Surrogate-model predictions

Na on Hf's site next to interstitial H in HfO2 in Pca21 was studied in ML-estimated HSE (remark: shallow levels aren't counted), where its ε(−4/−2) − Ev equals 4.59 eV.